Surrogate-model predictions

compound & symmetry & case & theory & remark & result \\
\hline
β-Si3N4 & - & substitutional P on the Si site and an extra Si atom between lattice sites on neighbouring sites & ML-HSE06 & shallow levels aren't counted & (-2/-3) level measured from the valence band maximum 5.25 eV \\
diamond-cubic Ge & Fd-3m & Zn on Ge's site next to interstitial Ge & ML-estimated HSE06 & - & association energy for Zn_Ge(-2) + Ge_i(+2) → Zn_Ge–Ge_i(0) 1.9 eV \\
ZrSiO4 & - & Sn atom at an interstitial site with charge +4, zircon-type & ML-HSE06 & - & migration barrier 1.42 eV \\
β-Ga2O3 & - & Sn occupying one Ga site and Ga at an interstitial site side by side & ML-estimated HSE06 & shallow levels aren't counted & +2/0 level relative to the VBM 4.18 eV \\